Estimates, from a fitted model

Columns: ML-estimated band gap [eV]; ML-estimated total thermal conductivity [W/(cm K)]; ML-estimated melting point [K]; ML-estimated formation enthalpy [eV/atom]
RuS1.75Se0.2, 1.28 0.128 1791 -0.68
P2RbS6Sm, 2.89 0.0082 1086 -1.2
GdIn3Te12Tl4, 0.70 0.00423 839 -0.46
Fe0.45Cd0.1Sb0.9Te0.55, 0.22 0.0136 1008 -0.17
SrBe2Sb1.3P0.7, 0.91 0.060 1603 -0.59
MgCr0.8Fe1.2O4, 1.88 0.080 2001 -2.3
MnSSn0.08O3.92, 5.11 0.0252 1149 -1.8
HIn0.5Bi0.5I4O12, 3.49 0.0103 721 -0.58
AsCl2La3Se5 [#9], 2.14 0.0072 1287 -1.8
Sr0.94Fe0.06CdGeS4, 2.72 0.0106 1249 -1.1
ZnGa4As4S [R3m], 1.61 0.074 1444 -0.52
CeIS4Ta, 1.19 0.0101 1453 -1.5
DyKTe2, 2.28 0.0188 1588 -1.6
B9O15RbSr, 5.97 0.0302 1098 -2.8
Yb0.01Dy0.99Cu3O6H6Cl3, 2.73 0.0218 875 -1.4
Si4P0.8Ge3.2Ru, 0.88 0.065 1183 -0.17
Mg1.07In0.194Ga1.746O4, 4.92 0.091 2065 -2.5
Bi3.6La0.4Ti3O12, 3.57 0.0111 1399 -2.4
Cl3Mn4P2, 2.05 0.0234 1001 -1.0
HNaO3Si, 6.78 0.0207 920 -2.4
CsHg4In5Te12, 1.09 0.00490 906 -0.39
CuHgInS3, 1.24 0.0113 1145 -0.47
Ag5Sb3Se7, 0.99 0.00291 806 -0.20
Al2Br8Pd, 2.44 0.0093 462 -1.1
S3SmTl, 1.92 0.0098 1220 -1.3
FeS4SiTl, 1.70 0.0124 1054 -0.70
CaCsSe3Tb, 2.89 0.0133 1702 -2.1
Mg0.4Mn0.6SiN2, 3.69 0.098 1904 -1.2
Zn0.07Mn0.93Ga2Se4, 2.54 0.0272 1279 -0.79
B0.2Fe0.8N, 0.82 0.211 1522 -0.25
Ge2Mn3O13Rb3, 1.75 0.0202 1165 -1.9
Cd3Bi3Te2I3O10, 2.79 0.0080 1130 -1.2